Estimates from a network trained on simulations for real and hypothetical materials (not first-principles results)

Calculations on the (0001) surface plane of ScCoH2 in P-3m1 with ML-r2SCAN meta-GGA yield an E_vac − E_F of 3.72 eV.
Calculations on the (01-11) surface plane of PaNi2SnTe8 in P-3 with ML-r2SCAN+rVV10 yield an E_vac − E_F of 4.81 eV.
With ML-r2SCAN meta-GGA, we obtain for the (001) surface plane of Ta3Rh7 in C2/m an E_vac − E_F of 4.51 eV.
Calculations on the (0001) surface plane of LiTiB3 in R-3m with ML-r2SCAN meta-GGA yield an E_vac − E_F of 3.10 eV.